{"compound": "Ba-Au-In compound Ba2Au3In", "space_group": "Pmm2, #25", "method": "ML-r2SCAN meta-GGA", "minimum reflectance of the dip [%]": 36}
{"compound": "Mo3BeB3 (molybdenum beryllium boride)", "space_group": "Cmcm, #63", "method": "ML-r2SCAN meta-GGA", "Young's modulus (Y) [GPa]": 512}
{"compound": "C12H10Br2VCsO5", "space_group": "P-1", "method": "ML-r2SCAN+rVV10", "Ranganathan–Ostoja-Starzewski anisotropy index": 2.8}
{"compound": "PrHf2F11 (praseodymium hafnium fluoride)", "space_group": "Ibam, #72", "method": "ML-r2SCAN meta-GGA", "C11 [GPa]": 173}